ML estimates (not first-principles results):

| compound | symmetry | case | method | remark | result |
|---|---|---|---|---|---|
| magnesium molybdate | I-4 | - | ML-r²SCAN+U | - | shear modulus 6 GPa |
| Mn2HfO7 | Pa-3 | - | ML-DFT-r2SCAN | - | static dielectric constant 14 |
| HgZnS2 | Pmc21 | Zn on S's site | ML-DD-RSH-CAM | further charges may be stable | transition level above valence band (0/-1) 2.1 eV |
| Ba5Ti3Co2O13 | P-1 | - | ML-r²SCAN+U | - | hole mass 11 m_e |